Estimates from a network trained on simulations for materials that may not exist

ordered Cs2Tl3AsI1.5Br8.5 (P-1); ML-HSE; predicted bandgap energy: 2.48 eV
K4CaHf3As3N3 (P-1); ML-HSE; predicted bandgap energy: 1.36 eV
Si2NCl5 (P21/c); ML-HSE; predicted bandgap energy: 6.77 eV
Co1 Fe2 O16 Se4 Sr1 V2 (Pm); ML-HSE; predicted bandgap energy: 2.61 eV